Output of a DFT surrogate for possibly hypothetical materials (not first-principles results).

formula & functional & remark & result \\
\hline
AgNbO₃/PbTiO₃ on SrTiO₃(001) & an ML model of a dielectric-dependent hybrid with spin–orbit coupling & this method failed a lab check & barrier height for electrons going from AgNbO₃ to PbTiO₃ 0.46 eV \\
SrZrO₃/BaₓSr₁₋ₓTiO₃ (x = 0.5) on PbSnO₃(001) & an ML model of a dielectric-dependent hybrid with spin–orbit coupling & this method failed a lab check & barrier height for electrons going from SrZrO₃ to Ba₀.₅Sr₀.₅TiO₃ -1.85 eV \\
NaTa0.25Sb0.75O3/SrHf0.25Ti0.75O3 on BaZr0.75Sn0.25O3(001) & an ML model of a dielectric-dependent hybrid with spin–orbit coupling & this method failed a lab check & barrier height for electrons going from NaTa₀.₂₅Sb₀.₇₅O₃ to SrHf₀.₂₅Ti₀.₇₅O₃ 0.88 eV \\
KTaₓNb₁₋ₓO₃ (x = 0.25)/BaₓPb₁₋ₓSnO₃ (x = 0.5) on KTaO₃(001) & an ML model of a dielectric-dependent hybrid with spin–orbit coupling & this method failed a lab check & barrier height for electrons going from KTa₀.₂₅Nb₀.₇₅O₃ to Ba₀.₅Pb₀.₅SnO₃ 0.29 eV \\
BaₓPb₁₋ₓTiO₃ (x = 0.5)/SrHfO₃ on BaSn₀.₅Ge₀.₅O₃(001) & an ML model of a dielectric-dependent hybrid with spin–orbit coupling & this method failed a lab check & barrier height for electrons going from Ba₀.₅Pb₀.₅TiO₃ to SrHfO₃ 2.48 eV \\
PbSnₓTi₁₋ₓO₃ (x = 0.5)/SrSnₓTi₁₋ₓO₃ (x = 0.25) on KTaO₃(001) & an ML model of a dielectric-dependent hybrid with spin–orbit coupling & this method failed a lab check & barrier height for electrons going from PbSn₀.₅Ti₀.₅O₃ to SrSn₀.₂₅Ti₀.₇₅O₃ -0.24 eV \\
β-In0.5Ga1.5O3/β-Al0.25Ga1.75O3 on β-Ga2O3(010) & an ML model of a dielectric-dependent hybrid with spin–orbit coupling & this method failed a lab check & barrier height for electrons going from β-In₀.₅Ga₁.₅O₃ to β-Al₀.₂₅Ga₁.₇₅O₃ 0.75 eV \\
Ba0.5Ca0.5SnO3/Ba0.5Pb0.5HfO3 on KNbO3(001) & an ML model of a dielectric-dependent hybrid with spin–orbit coupling & this method failed a lab check & barrier height for electrons going from Ba₀.₅Ca₀.₅SnO₃ to Ba₀.₅Pb₀.₅HfO₃ 0.89 eV \\